| Crystal | Symmetry | Case | Theory | Remark | Result |
|---|---|---|---|---|---|
| ZrTe2/monolayer PdS2 | - | - | ML-r2SCAN+rVV10 with HSE06 band edges | this method failed a lab check | Φ_Bn 1.0 eV |
| rhombohedral Bi2BrIMn | R-3m | - | ML-r2SCAN+D4 | - | formation energy -0.5 eV atom⁻¹ |
| Pb(100)/monolayer PdSe2 | - | - | ML-r2SCAN+rVV10 with HSE06 band edges | this method failed a lab check | Φ_Bn 0.7 eV |
| BP(110) covered by TiSi | - | - | ML-r2SCAN with HSE06 band edges | this method failed a lab check | Φ_Bn 1.2 eV |
| tetragonal lithium copper gallium sulfide (LiCuGa2S4) | I-4 | (100) surface | ML-r²SCAN | - | VBM depth below vacuum 5.4 eV |
| Zn2GeSi2As2Se | P-4m2 | - | ML-r²SCAN | - | formation energy -0.3 eV atom⁻¹ |
| Ba2As3O6Cl | P21/m | (010) surface, from the bulk band edges | ML-HSE | - | VBM depth below vacuum 6.3 eV |
| BaReO4 | I41/a | - | ML-r²SCAN | - | effective mass of a hole (m*_h) 13 m_e |
| trigonal Se3TeW2 | P3m1 | - | ML-HSE | - | predicted E_g 1.2 eV |
| hexagonal lanthanum silicide (LaSi10) | P63/mmc | - | ML-r²SCAN | - | formation energy 0.0 eV atom⁻¹ |
| MgS–InxGa1−xP (x = 0.25) heterointerface grown on GaAs(110) | - | - | ML-HSE06 + SOC | this method failed a lab check | valence-band offset (MgS minus In0.25Ga0.75P) -2.2 eV |
| rhombohedral yttrium aluminum carbide (Y2Al2C3) | R-3m | - | ML-r²SCAN | - | shear elastic modulus 119 GPa |
| amorphous HfZrO4 on InAs | - | - | ML-r2SCAN with hybrid band edges | a learned potential made the glass; this method failed a lab check | conduction-band offset ΔE_c (HfZrO4 relative to InAs) 3.1 eV |
| orthorhombic Hf4La4O29Sc2Te4 | P212121 | - | ML-r²SCAN | - | average linear thermal expansivity at T = 300 K 5 ppm/K |
| TiAl(101)/BaWO4(101) | - | - | ML-r2SCAN+rVV10 | this method failed a lab check | work of separation 0.7 J/m2 |
| tetragonal CdO4Sb2 | P42/mbc | - | ML-r²SCAN | - | shear elastic modulus 14 GPa |